Estimated by a model fitted to DFT

ZrAl$_3$(101) on Sr$_2$NBr(10$\bar{1}$4) by ML-estimated r2SCAN+rVV10 (remark: this method failed a lab check: work of separation) -> work of separation per unit area 1.41 J/m2
FeRh(110) on HfH$_2$(101) by ML-estimated r2SCAN+rVV10 -> work of separation per unit area 3.05 J/m2
interface between Ca(001) and W-terminated WC(0001) (tungsten carbide structure) by ML-estimated r2SCAN+rVV10 (remark: this method has passed no lab check, and failed one on pairs that react) -> interface separation energy 2.11 J/m2
LaMg(100) on LiPd(10$\bar{1}$0) by ML-estimated r2SCAN+rVV10 -> work of separation per unit area 2.83 J/m2
LaSn$_3$(100) on TaAs(001) by ML-estimated r2SCAN+rVV10 -> work of separation per unit area 3.29 J/m2
Fm-3m ErSb(100) on P3121 IrGe4(10-11) by ML-estimated r2SCAN+rVV10 -> work of separation per unit area 1.47 J/m2
TaSi$_2$(0001) on MnGa(001) by ML-estimated r2SCAN+rVV10 -> work of separation per unit area 3.89 J/m2
Ta(110) on TlI(001) by ML-estimated r2SCAN+rVV10 (remark: this method failed a lab check: work of separation) -> work of separation per unit area 1.27 J/m2
Pd(001) on Ni2Si(210) (Co2Si structure) by ML-estimated r2SCAN+rVV10 (remark: this method has passed no lab check, and failed one on pairs that react) -> interface separation energy 4.15 J/m2
Pnma NiSi(111) on Immm LiC(101) by ML-estimated r2SCAN+rVV10 (remark: this method failed a lab check: work of separation) -> work of separation per unit area 1.29 J/m2
NbIr(101) on Y$_3$Ge$_5$(001) by ML-estimated r2SCAN+rVV10 -> work of separation per unit area 3.18 J/m2
RbLaS2 (10-14) on top of MnF2 (101) by ML-estimated r2SCAN+rVV10 -> work of separation per unit area 0.63 J/m2
Na(110) on Ti$_5$Si$_3$(10$\bar{1}$1) by ML-estimated r2SCAN+rVV10 -> work of separation per unit area 1.15 J/m2
LaTe(100) on trigonal GeO$_2$(01$\bar{1}$1) by ML-estimated r2SCAN+rVV10 (remark: this method failed a lab check: work of separation) -> work of separation per unit area 3.19 J/m2
ZrMo$_2$(100) on Pd$_2$Ge(10$\bar{1}$0) by ML-estimated r2SCAN+rVV10 -> work of separation per unit area 4.31 J/m2
Tm$_2$O$_2$S(0001) on CaTe(100) by ML-estimated r2SCAN+rVV10 -> work of separation per unit area 0.6 J/m2
hexagonal Co(10$\bar{1}$0) on NbTe$_4$(111) by ML-estimated r2SCAN+rVV10 -> work of separation per unit area 1.93 J/m2
TlI(001) on CsF(100) by ML-estimated r2SCAN+rVV10 -> work of separation per unit area 0.29 J/m2
NiAl(110) on CuGaO$_2$(11$\bar{2}$0) by ML-estimated r2SCAN+rVV10 (remark: this method failed a lab check: work of separation) -> work of separation per unit area 1.88 J/m2
Fm-3m ErAs(100) on P63/mmc PtSn(10-11) by ML-estimated r2SCAN+rVV10 -> work of separation per unit area 1.8 J/m2
ErMg(110) on TaMoN(001) by ML-estimated r2SCAN+rVV10 -> work of separation per unit area 2.41 J/m2
Lu$_2$WO$_6$(101) on SiO$_2$(110) (I$\bar{4}$2d) by ML-estimated r2SCAN+rVV10 -> work of separation per unit area 2.35 J/m2
TiTe$_2$(0001) on Ta$_2$Si(101) by ML-estimated r2SCAN+rVV10 -> work of separation per unit area 1.36 J/m2
PdTe(10$\bar{1}$0) on NaBr(100) by ML-estimated r2SCAN+rVV10 (remark: this method failed a lab check: work of separation) -> work of separation per unit area 0.22 J/m2